{"compound": "I4/mcm Ba3SiO5(001) on F-43m ZnS(110)", "method": "ML-r²SCAN+rVV10", "remark": "this method failed a lab check", "work of separation [J/m²]": 0.98}
{"compound": "ClO4Pr3", "space_group": "Cmcm, no. 63", "method": "ML-r2SCAN", "electronic permittivity": 3.76}
{"compound": "LiAlSi", "space_group": "F-43m", "system": "Al on Li's site, in the growth that favours it most", "method": "ML-r²SCAN with HSE06 band edges", "remark": "further charges may be stable", "formation energy with Fermi level in mid gap [eV]": 0.92}
{"compound": "In0.375Ga0.625As/Zn0.75Cd0.25S0.4375Se0.5625 on In0.375Al0.625As(001)", "method": "ML-HSE06 + spin-orbit coupling", "remark": "this method failed a lab check", "electron barrier from the first layer into the second [eV]": 0.40}
{"compound": "CaPoTe2", "space_group": "C2/c, no. 15", "system": "(10-1) slab", "method": "ML-r²SCAN+rVV10", "ionization energy [eV]": 4.83}
{"compound": "Fd-3m La2Zr2O7(110) on Fd-3m Co3O4(100)", "method": "ML-r²SCAN+rVV10", "remark": "this method failed a lab check", "work of separation [J/m²]": 1.66}
{"compound": "AlHf4In2N2", "space_group": "P63/mmc, no. 194", "system": "(10-12) slab", "method": "an ML model of the study of adsorption in HSE06+D4 (starting from r²SCAN's structures)", "adsorption energy of H by HSE06+D4 [eV]": -1.19}
{"compound": "K3O6RbTe2", "space_group": "P3, no. 143", "system": "(0001) slab, from the bulk band edges", "method": "ML-HSE06", "ionization energy [eV]": 4.73}
{"compound": "titanium orthosilicate", "space_group": "Cmmm, no. 65", "system": "one silicon and one titanium atom with their lattice sites swapped, charge: 0", "method": "ML-r2SCAN", "energy to exchange two nearby atoms [eV]": 0.26}
{"compound": "Pb3Tc on amorphous ZrO2", "method": "ML-r2SCAN", "remark": "a learned potential made the glass", "unrelaxed work of separation [J/m²]": 0.26}
{"compound": "MgMoO4Pb4", "space_group": "I4/m, no. 87", "system": "(310) slab", "method": "ML-r2SCAN", "work function [eV]": 3.34}
{"compound": "As6Bi6CoMg3", "space_group": "P4/mmm, no. 123", "method": "ML-r2SCAN", "estimated band gap [eV]": 0.00}
{"compound": "AsCoMn2SbTi2", "space_group": "Amm2, no. 38", "method": "ML-r2SCAN", "shear modulus [GPa]": 61}
{"compound": "Pd(001) on top of β-silicon nitride-structured Si3N4(10−10)", "method": "ML-r²SCAN+rVV10", "remark": "this method failed a lab check", "work of separation [J/m²]": 2.60}
{"compound": "Ba3Mn2NpO13P2", "space_group": "P-1, no. 2", "method": "ML-r2SCAN", "bulk modulus [GPa]": 74}
{"compound": "Eu3F4Nd2S4", "space_group": "I4/mmm, no. 139", "system": "(001) slab", "method": "ML-r²SCAN+rVV10", "surface energy [J/m2]": 0.64}
{"compound": "C4H5CdClN2O3", "space_group": "P21/c", "method": "ML-r²SCAN+rVV10 and HSE06", "electronic permittivity": 2.77}
{"compound": "CsCu2ScB2Te6", "space_group": "P63/m", "method": "ML-HSE06", "estimated band gap [eV]": 1.52}
{"compound": "spinel Sc2Se4Zn", "system": "(110) slab, from the bulk band edges", "method": "ML-r²SCAN+rVV10", "ionization energy [eV]": 5.87}
{"compound": "Rh5TeY", "space_group": "P4/mmm, no. 123", "method": "ML-r2SCAN", "formation energy [eV/atom]": -0.39}
{"compound": "a-Ti0.7W0.21Ge0.09O2.21", "method": "ML-r²SCAN with HSE06's shift", "remark": "a learned potential made the glass; this method failed a lab check", "estimated Tauc gap [eV]": 4.01}
{"compound": "Pt(111) on top of LaAlO3(10−14)", "method": "ML-r²SCAN+rVV10 with HSE06 band edges", "electron barrier [eV]": 2.38}
{"compound": "MgPdBi2", "space_group": "Cmce", "method": "ML-r²SCAN+rVV10", "formation energy [eV/atom]": -0.27}
{"compound": "Au3Os", "space_group": "P63/mmc, no. 194", "method": "ML-r2SCAN", "estimated band gap [eV]": 0.00}
{"compound": "LiZnBO3", "space_group": "P-6", "system": "at 300 K", "method": "ML-r2SCAN", "isotopically pure lattice thermal conductivity [W/(m K)]": 11.3}
{"compound": "C2HfN5Sc", "space_group": "P-1, no. 2", "method": "ML-HSE06", "estimated band gap [eV]": 3.15}
{"compound": "CsSr2PaO5", "space_group": "P43", "method": "ML-r2SCAN", "bulk modulus [GPa]": 75}
{"compound": "PbHfO4", "space_group": "P21212", "system": "(011) surface", "method": "ML-r2SCAN", "surface energy [J/m2]": 1.24}
{"compound": "Al3HfNb12", "space_group": "Pmmm, no. 47", "method": "ML-r2SCAN", "bulk modulus [GPa]": 164}
{"compound": "junction between PbTiO3 and LaGaO3, strained to GdScO3 (001)", "method": "an ML model of a dielectric-dependent hybrid + spin-orbit coupling", "remark": "this method failed a lab check", "hole barrier from the first layer into the second [eV]": 1.18}
{"compound": "a-GaLaBOxNy (Ga:La:B = 67:22:11, O:N = 63:37)", "method": "ML-r2SCAN", "remark": "a learned potential made the glass", "static dielectric constant": 15.6}
{"compound": "AlScSe5Sr2", "space_group": "Cmc21, no. 36", "method": "ML-r²SCAN+rVV10", "hole mass [m_e]": 1.10}